These calculated values have been blurred a little, so none is exact.

What does approximate HSE06 hybrid DFT give for the metastable trap level Et − Ev (3+/2+) of a defect pair of Mg substituting for Zn and N substituting for O in ZnGaInO4 (P2/m, monoclinic, compositionally ordered alloy)? about 0.80 eV.
Result for N_As or N_P at the In0.5Ga0.5As/InP(001) interface (impurity sheet density 0.72×10¹⁴ cm⁻²), approximate r2SCAN meta-GGA level, segregation energy E_seg from the InP interior: -0.03 eV.
For the metastable trap depth Ec − Et (0/1-) for a defect pair of Al substituting for Hf and La substituting for Zr in ZrHfO4 (Pc, monoclinic, compositionally ordered alloy) (remark: Al_Hf–La_Zr(0) can rearrange into a lower defect; the host may rearrange around Al_Hf–La_Zr(0); Al_Hf–La_Zr can rearrange into a lower defect), the approximate HSE06 hybrid DFT value is 3.17 eV.
This section concerns a defect pair of Sb substituting for Sn and a vacant Sn site in cassiterite (SnO2) (remark: Sb_Sn–v_Sn can rearrange into a lower defect; v_Sn(-4) may not be converged; v_Sn can rearrange into a lower defect), whose E_bind ((Sb_{Sn}-Va_{Sn})′′′ formed from Sb_{Sn}^• + Va_{Sn}′′′′, positive means attraction) in approximate HSE06 hybrid DFT is 2.3 eV.
What does approximate r2SCAN meta-GGA give for the lowest energy found relative to the nearest-neighbour configuration for defects 3.73 Å apart in charge state 0 of a defect pair of As substituting for N and In substituting for Ga in α-GaN? -0.28 eV.
For the GB segregation energy at the energetically preferred site of Al solute in Cu at 850 K, approximate r2SCAN meta-GGA yields about -0.4 eV.
With exchange and correlation described by approximate r2SCAN meta-GGA, the lowest energy found relative to the nearest-neighbour configuration for defects 4.5 Å apart in charge state -2 for a defect pair of Ca substituting for Ga and Zn substituting for Ga in wurtzite GaN is about -0.2 eV.
The approximate r2SCAN meta-GGA data give the segregation energy E_seg from the GaAs interior for Si_Ga or Si_In at the In0.25Ga0.75As/GaAs(001) interface (impurity sheet density 1.56×10¹⁴ cm⁻²) as -0.03 eV.
Result for the ZnxCd1−xS (x = 0.875)/ZnS1−xSex (x = 0.125) interface, coherently strained to (001)-oriented ZnS0.875Se0.125, approximate HSE06 with spin–orbit coupling level, conduction band offset of ZnS0.875Se0.125 with respect to Zn0.875Cd0.125S: about 0.12 eV.
At the approximate HSE06 hybrid DFT level, the E_bind (neutral pair from neutral constituents, positive means attraction) for Se on Si's site next to interstitial O in diamond cubic Si (Fd-3m) is 0.16 eV.
